Au(001) on GeO2(0001) (quartz structure) by ML-r2SCAN+rVV10 (remark: this method failed a lab check) => contact angle θ 135 deg
film of Zn(0001) on TiSi-ended Ti5Si3(10−11) by ML-r2SCAN+rVV10 (remark: this method failed a lab check) => contact angle θ 0 deg
Cu3Au(111) on TiSi-ended Ti5Si3(10−11) (Mn5Si3 structure) by ML-r2SCAN+rVV10 (remark: this method failed a lab check) => contact angle θ 27 deg
film of NiAl(110) on Li3PO4(010) by ML-r2SCAN+rVV10 (remark: this method failed a lab check) => contact angle θ 137 deg
film of Pt(001) on YOF(0001) by ML-r2SCAN+rVV10 (remark: this method failed a lab check) => contact angle θ 142 deg
Au(111) on Mo2B(101) (CuAl2 structure) by ML-r2SCAN+rVV10 (remark: this method failed a lab check) => contact angle θ 0 deg
film of Al3Sc(111) on Ti-ended CaTiO3(010) by ML-r2SCAN+rVV10 (remark: this method failed a lab check) => contact angle θ 91 deg
film of Ag(001) on YTaO4(010) by ML-r2SCAN+rVV10 (remark: this method failed a lab check) => contact angle θ 125 deg